formula  symmetry  case  theory  remark  result
BaBi₂O₄  P1̄  O interstitial, in the growth that favours it most  ML-r2SCAN with HSE06 band edges  further charges may be stable  midgap formation energy 1.0 eV
TlPt(SO₄)₂  C2/m  Tb incorporated on the Pt sublattice, in the growth that favours it most  ML-r2SCAN with HSE06 band edges  further charges may be stable  midgap formation energy 1.9 eV
Cu₂Al₂TeS₃  C2  interstitial Ni  an ML model of the study of a defect (r2SCAN, against HSE06's band edges)  further charges may be stable  defect formation energy E_f (E_F at midgap, most favorable chemical potentials) 1.6 eV
Co₂Al₄O₉  P3̄  Co interstitial, in the growth that favours it most  ML-r2SCAN with HSE06 band edges  further charges may be stable  midgap formation energy 4.0 eV
BaSr₅As₄  C2/m  Se incorporated on the As sublattice, in the growth that favours it most  ML-r2SCAN with HSE06 band edges  further charges may be stable  midgap formation energy 0.0 eV
Ca2Al2O5  Ima2  Sb on Al's site, in the growth that favours it most  ML-r2SCAN with HSE06 band edges  further charges may be stable  midgap formation energy 1.3 eV
W₅Re₂O₂₂  Cmc2₁  Mo incorporated on the Re sublattice, in the growth that favours it most  ML-r2SCAN with HSE06 band edges  further charges may be stable  midgap formation energy 0.9 eV
CuPdPt4S6  Pmmm  Br on S's site, in the growth that favours it most  ML-r2SCAN+rVV10 with HSE06 band edges  further charges may be stable  midgap formation energy 1.5 eV
InCo7O12  P-1  O vacancy, in the growth that favours it most  ML-r2SCAN with HSE06 band edges  further charges may be stable  midgap formation energy 1.3 eV
Ba₃ZnPtO₆  R3̄c  Cu incorporated on the Zn sublattice, in the growth that favours it most  ML-r2SCAN with HSE06 band edges  further charges may be stable  midgap formation energy -0.1 eV
Cu₂HfTe₂Se  C2/m  Te-site vacancy, in the growth that favours it most  ML-r2SCAN with HSE06 band edges  further charges may be stable  midgap formation energy 2.9 eV
Mg₄Se₃S  R3m  Br incorporated on the Se sublattice  an ML model of the study of a defect (r2SCAN+rVV10, against HSE06's band edges)  further charges may be stable  defect formation energy E_f (E_F at midgap, most favorable chemical potentials) -0.4 eV
Sr₄Si₂O₇F₂  P2₁/c  O-site vacancy, in the growth that favours it most  ML-r2SCAN with HSE06 band edges  further charges may be stable  midgap formation energy 0.8 eV
ScGaN₂  Pmc2₁  Sc-site vacancy, in the growth that favours it most  ML-r2SCAN with HSE06 band edges  further charges may be stable  midgap formation energy 5.6 eV
GeO  P212121  interstitial Cl  an ML model of the study of a defect (r2SCAN, against HSE06's band edges)  further charges may be stable  defect formation energy E_f (E_F at midgap, most favorable chemical potentials) 2.1 eV
Na₄Cd₂Si₃Te₆O₁₂  Cm  interstitial S  an ML model of the study of a defect (r2SCAN, against HSE06's band edges)  further charges may be stable  defect formation energy E_f (E_F at midgap, most favorable chemical potentials) 1.7 eV
Be₂Si₂Sb₃P  C2  Sb-site vacancy, in the growth that favours it most  ML-r2SCAN with HSE06 band edges  further charges may be stable  midgap formation energy 2.7 eV
Ca11AlP9  Iba2  Ca vacancy, in the growth that favours it most  ML-r2SCAN with HSE06 band edges  further charges may be stable  midgap formation energy 1.4 eV
La2Si2O7  C2/m  F on Si's site, in the growth that favours it most  ML-r2SCAN with HSE06 band edges  further charges may be stable  midgap formation energy 3.9 eV
Cu₂Ga₂TeS₃  C2  interstitial H, in the growth that favours it most  ML-r2SCAN with HSE06 band edges  further charges may be stable  midgap formation energy 1.9 eV
BiAlO3  R3c  Bi on Al's site, in the growth that favours it most  ML-r2SCAN with HSE06 band edges  further charges may be stable  midgap formation energy 2.9 eV
Mg3BeS4  I-42m  interstitial H, in the growth that favours it most  ML-r2SCAN+rVV10 with HSE06 band edges  further charges may be stable  midgap formation energy 2.0 eV
AuMg2AlTe4  I-42m  Sr on Au's site, in the growth that favours it most  ML-r2SCAN+rVV10 with HSE06 band edges  further charges may be stable  midgap formation energy 1.8 eV
ZrO2  Pca21  Te on O's site, in the growth that favours it most  ML-r2SCAN with HSE06 band edges  further charges may be stable  midgap formation energy 4.2 eV
Sb8Se3S9  P-1  interstitial Cu  an ML model of the study of a defect (r2SCAN+rVV10, against HSE06's band edges)  further charges may be stable  defect formation energy E_f (E_F at midgap, most favorable chemical potentials) 0.4 eV
La₃CuNiS₇  P6₃  F incorporated on the S sublattice, in the growth that favours it most  ML-r2SCAN+rVV10 with HSE06 band edges  further charges may be stable  midgap formation energy 1.0 eV
Ba₂Ta₂O₇  Cmcm  interstitial Li  an ML model of the study of a defect (r2SCAN, against HSE06's band edges)  further charges may be stable  defect formation energy E_f (E_F at midgap, most favorable chemical potentials) -1.5 eV
Y₄GeO₈  Pnma  P incorporated on the Ge sublattice, in the growth that favours it most  ML-r2SCAN with HSE06 band edges  further charges may be stable  midgap formation energy 0.1 eV
InP  F4̄3m  Sn incorporated on the In sublattice  an ML model of the study of a defect (r2SCAN, against HSE06's band edges)  further charges may be stable  defect formation energy E_f (E_F at midgap, most favorable chemical potentials) -0.1 eV
Ba₂BiInS₅  Cmc2₁  P incorporated on the S sublattice, in the growth that favours it most  ML-r2SCAN+rVV10 with HSE06 band edges  further charges may be stable  midgap formation energy 1.4 eV
ScMg₂NbN₄  Pmn2₁  Li incorporated on the Mg sublattice, in the growth that favours it most  ML-r2SCAN with HSE06 band edges  further charges may be stable  midgap formation energy 1.1 eV
MgCd₄S₅  R3m  S-site vacancy, in the growth that favours it most  ML-r2SCAN+rVV10 with HSE06 band edges  further charges may be stable  midgap formation energy 1.3 eV